Machine-learning estimates for known or invented materials.

Calculations on glassy Ga27Si35As16Se22 (at.%) with ML-r2SCAN (remark: a learned potential made the glass) yield an ε(0) of 14.1.
With ML-r2SCAN, we obtain for Si₀.₈₅Ta₀.₀₉B₀.₀₆Ox glass (remark: a learned potential made the glass) an ε(0) of 4.35.
With ML-r2SCAN, we obtain for glassy Ge24Sb76 (at.%) (remark: a learned potential made the glass) an ε(0) of 32.5.
Calculations on glassy Ta0.57Si0.43O0.98N0.87 with ML-r2SCAN (remark: a learned potential made the glass) yield an ε(0) of 15.1.
With ML-r2SCAN, we obtain for glassy As26Se31S43 (at.%) (remark: a learned potential made the glass) an ε(0) of 8.2.
Calculations on glassy HfO2–SiO2–ZrO2 (69 mol% HfO2, 18 mol% SiO2, 13 mol% ZrO2) with ML-r2SCAN (remark: a learned potential made the glass) yield an ε(0) of 16.2.
Calculations on amorphous Ta70Ge20Zr10 oxide with ML-r2SCAN (remark: a learned potential made the glass) yield an ε(0) of 15.9.
With ML-r2SCAN, we obtain for amorphous Hf43Ga32Zn25 oxide (remark: a learned potential made the glass) an ε(0) of 15.5.